Calculated results with some random noise added

Compound  Space group  Case  Method  Result
BeO  P63mc  Hf migration by the interstitial mechanism, wurtzite, charge +2  approximate r2SCAN  migration enthalpy (within the (0 0 1) plane) 2.5 eV
fluorite CaF2  -  Y on the Ca sublattice as a nearest neighbour of a single La atom replacing Ca  approximate HSE06  charge transition level (+2/+1) below the conduction band minimum 1.62 eV